According to ML-r2SCAN, a (100)-oriented OsNbO₄ surface (C2/m, No. 12) has a γ_surf of 1.09 J/m^2.
At the ML-r2SCAN with HSE06 band edges level, Mn on the Mg site (MnMg) in MgMoO₄·H₂O (P-1, No. 2) (in the growth environment that most promotes this defect) (remark: further charges may be stable) shows a formation energy (E_F = E_g/2) of -0.07 eV.
According to ML-HSE06 + SOC, AlAsSb (62.5% Sb)/In₀.₂₅Al₀.₇₅As₀.₆₂₅Sb₀.₃₇₅, pseudomorphic on InP(110) (remark: this method failed a lab check) has a valence-band edge of AlAs₀.₃₇₅Sb₀.₆₂₅ above that of In₀.₂₅Al₀.₇₅As₀.₆₂₅Sb₀.₃₇₅ of 0.07 eV.
At the ML-r2SCAN+U level, CdMoTeO₆ (P2₁, No. 4) shows a hole eff. mass of 4.2 mₑ.